Estimates from a network trained on simulations for possibly hypothetical materials (not first-principles results):

RbInW₂O₈ in No. 89, Rb antisite on the O site / ML-r2SCAN+rVV10 with HSE06 band edges (remark: further charges may be stable) / (+/0) level relative to the valence band maximum: 3.8 eV
Y₂Cu₃Zn₈Al₆ in No. 166, (101̄4) face / ML-r²SCAN / surface energy γ: 1.3 J/m^2
V₄NiRh₄ in No. 80, (110) face / ML-BEEF-vdW, on RPBE's structures / adsorption energy ΔE_ads of CH₃ calculated with the BEEF-vdW functional: 0.2 eV
LaGa₂/c-BN(001) stack / ML-r2SCAN with HSE06 band edges (remark: this method failed a lab check) / Ec − EF at the interface: 3.3 eV
amorphous SiO2/HfO2 with an oxide layer of 75% Tl and 25% Mg / ML-r²SCAN (remark: a learned potential made the glass; this method failed a lab check; the HfO2 is largely crystalline) / ΔVth: -1.05 V
Cu₄AgZn₈ in No. 139, (110) face / ML-r²SCAN / surface energy γ: 1.2 J/m^2
TeO₂(101)/CoAl(110) interface / ML-r2SCAN+rVV10 with HSE06 band edges / Ec − EF at the interface: 1.7 eV
Co3Pt7 in P4/mmm / ML-r2SCAN+rVV10 / bulk modulus B: 257 GPa